Ca1 O4 Tc2 (Cmcm)
functional: ML-r²SCAN+U
F_vib including zero-point energy at 600 K: -43 meV/atom

SrCa2Hg (P42/n)
functional: ML-r²SCAN
ε_2 at 1 eV excluding the intraband (Drude) term: 29.9

ScAl3/Si(100) metal-semiconductor junction
functional: ML-r²SCAN with HSE06 band edges
remark: this method failed a lab check
barrier height Φ_Bp: 0.94 eV

Pu2O5H2 (Cmmm)
functional: ML-r²SCAN + SOC
conduction-band spin-splitting constant α: 0.0000 eV Å

Bi2 Pt2 Zn3 (R3m)
functional: ML-r²SCAN
cohesion energy: 3.15 eV atom⁻¹

Ni4Sb3Te2 (R-3m)
functional: ML-r²SCAN
average acoustic velocity: 2.00 km/s

ordered Ba0.5Sr3.5Ta1.75Nb0.25O9 (C2/c)
functional: ML-r²SCANh
predicted smallest valence-to-conduction band separation at the same k-point: 4.84 eV

Au3 Sc1 (Pmmn)
functional: ML-r²SCAN
universal anisotropy factor A_U: 0.45